# Approximate values from a learned model for possibly hypothetical materials

We ran ML-DFT (r2SCAN) on ZnGa9Al2 in P4/mmm and found that its imaginary part of the interband dielectric function at 2 eV is 15.4.
When Au4SnBi2Cu in I4/mmm is calculated with ML-r2SCAN+rVV10, the imaginary part of the interband dielectric function at 2 eV is 20.5.